- FePdSc₂ (I4/mmm): ML-DFT-r2SCAN plasma frequency 4.07 eV
- As₅₈Si₁₄Se₁₇S₁₁ glass: ML-r2SCAN+D3 (remark: a learned potential made the glass) formation energy -0.08 eV/atom
- Sn₄Ca₄AsN₇ (I4̄2d): ML-DFT-HSE06 estimated band gap 1.79 eV
- TaSn2 on Ge(110): ML-DFT-r2SCAN interface energy 0.84 J/m²
- Lu on H-terminated diamond(110): ML-r2SCAN with HSE06 band edges (remark: this method failed a lab check) electron barrier 4.43 eV
- K₂RbCl₃ (P3̄m1), Te substitutional on Cl: an ML model of the study of a defect (r2SCAN, against HSE06's band edges) (remark: further charges may be stable) defect's formation energy in mid-gap, under the growth that favours it 1.58 eV
- GaSi₃N₅ (Immm): ML-DFT-r2SCAN shear modulus 130 GPa
- TiMgCu₂Te₄ (I4̄2m), Mg antisite on the Ti site: ML-r2SCAN+rVV10 with HSE06 band edges (remark: further charges may be stable) transition level above valence band (0/-1) 0.12 eV
- Au₂Sr₄BaO₈ (I4/mmm), Cu substitutional on Sr: ML-r2SCAN with HSE06 band edges (remark: further charges may be stable) transition level above valence band (0/-1) 1.87 eV
- BeCuO₂ (I4̄2d): ML-DD-r2SCANH with spin-orbit coupling estimated band gap 3.25 eV
- MoCuO₄ (P1̄): ML-DFT-r2SCAN static dielectric constant 12.7
- amorphous Ga56Si36Nb8 oxide: ML-r2SCAN+rVV10 (remark: a learned potential made the glass) Young's modulus 76 GPa
- Sn₄Sc₃Mg₂K₃S₁₂ (P3̄m1), T = 300 K: ML-DFT-r2SCAN isotopically pure lattice thermal conductivity 1.56 W/(m K)
- Ca2Ge7O16 (P-4b2), Al on Ge's site, in the growth that favours it most: ML-r2SCAN with HSE06 band edges (remark: further charges may be stable) formation energy with Fermi level in mid gap 0.78 eV
- VS₂/BiOI monolayer contact: ML-r2SCAN+rVV10 with HSE06 band edges (remark: this method failed a lab check) electron barrier 0.79 eV
- IrCsTe₂ (R3̄m): ML-r2SCAN+rVV10 estimated band gap 0.95 eV